Estimated by a model fitted to DFT

ML-predicted HSE06 predicts that the Sb_Al substitutional defect with In at a site normally held by Al as its nearest neighbour in theta-Al2O3 [C2/m] has a binding energy of the neutral pair of 0.09 eV. surrogate HSE06 predicts that a complex of Ag in place of one Al atom and substitutional Si on the N sublattice in wurtzite AlN [P63mc] has a binding energy (positive if they attract) (Fermi level at the conduction band's bottom) of -0.64 eV. ML-predicted HSE06 gives the V_C-Li_i pair in cubic diamond (C) a neutral binding energy of 7.14 eV. estimated HSE06 predicts that the Re_Ge-Cu_i pair in germanium has a fixed-charge binding energy for Re_Ge(0) + Cu_i(+1) → Re_Ge–Cu_i(+1) of 0.45 eV. ML-estimated HSE06 gives the Nb_La substitutional defect paired with a single Hf atom replacing Al at nearest-neighbour distance in rhombohedral LaAlO3 a binding energy (positive if they attract) (between neutral defects) of 0.88 eV. ML-estimated HSE06 gives a nearest-neighbor pair of a Mn atom at an interstitial site and Al at a Si site in diamond cubic Si [Fd-3m] a stabilization energy of the pair in Al_Si(-1) + Mn_i(+2) → Al_Si–Mn_i(+1) of 1.2 eV. ML-predicted HSE06 gives a nearest-neighbor pair of Sc at a Ga site and a La atom occupying a Ga site in wurtzite GaN an energy released by the reaction La_Ga(+1) + Sc_Ga(0) → La_Ga–Sc_Ga(+1) of 0.08 eV. ML-HSE06 gives Ti replacing a Ga atom next to substitutional Y on the Zn sublattice in InGaZnO4 [P2/m] (an ordered alloy) a pair binding energy for a Fermi level at the valence band's top of -0.18 eV.